an ML model of a dielectric-dependent hybrid with spin–orbit coupling predicts that the BaTi₀.₂₅Zr₀.₇₅O₃/KNbO₃ heterojunction, (001) orientation, at the in-plane lattice constant of LaAl₀.₂₅In₀.₇₅O₃ (remark: this method failed a lab check) has a conduction band step from BaZr₀.₇₅Ti₀.₂₅O₃ to KNbO₃ of -1.23 eV.

an ML model of a dielectric-dependent hybrid with spin–orbit coupling predicts that KTa0.25Sb0.75O3/CaZrO3 on LaScO3(001) (remark: this method failed a lab check) has a conduction band step from KTa₀.₂₅Sb₀.₇₅O₃ to CaZrO₃ of 3.50 eV.

an ML model of a dielectric-dependent hybrid with spin–orbit coupling gives β-Al1.25In0.5Ga0.25O3/β-Al1.5In0.25Ga0.25O3 on β-Al0.75Ga1.25O3(010) (remark: this method failed a lab check) a conduction band step from β-Al₁.₂₅In₀.₅Ga₀.₂₅O₃ to β-Al₁.₅In₀.₂₅Ga₀.₂₅O₃ of 0.65 eV.

an ML model of a dielectric-dependent hybrid with spin–orbit coupling predicts that the PbTi₀.₂₅Hf₀.₇₅O₃/AgSbO₃ heterojunction, (001) orientation, at the in-plane lattice constant of SrTiO₃ (remark: this method failed a lab check) has a conduction band step from PbHf₀.₇₅Ti₀.₂₅O₃ to AgSbO₃ of -2.46 eV.